formula, space group, system, method, result
Cu2MoO4(O2), P2/c, -, ML-r2SCAN shifted to the HSE06 gap, refractive index at 589 nm 3.79
PaTmW₂O₈, C2/c, -, ML-r2SCAN shifted to the HSE06 gap, refractive index at 589 nm 2.39
C₂₂H₈F₈, P1̄, -, ML-r2SCAN+rVV10 and HSE06, electronic polarisability 20.1 Å³ per formula unit
La3Nd3Bi10O24, Pm-3m, at 300 K, ML-r²SCAN, frequency below which heat is carried (50%) 32.5 cm-1
V₅O₅As, C2/m, -, ML-r²SCAN, mean interband ε2 from 800 to 2500 nm 8.4
V₂ZrO₄ (110) surface, Fd3̄m, -, ML-r2SCAN+U, predicted gap at face 0.68 eV
Fm-3m CaTe(100) on P63/mmc K3As(0001), -, -, ML-r2SCAN+rVV10 with HSE06 band edges, conduction offset (film less substrate) 0.09 eV
TiTa5Mo6, Immm, -, ML-r²SCAN, bulk over shear modulus 3.73
Hf₂Pt₃Ta, P4mm, -, ML-r²SCAN, interband ε2 (1 eV) 25.0
Sc₅NiRh₄, P4/mmm, -, ML-r²SCAN, mean interband ε2 from 800 to 2500 nm 38.7
MgSb₂Mo₂O₁₂, P1, -, ML-r2SCAN+U, largest spin moment within a sphere 0.80 μB
SmCrSi, P4/nmm, -, ML-r²SCAN, elastic constant (C33) 126 GPa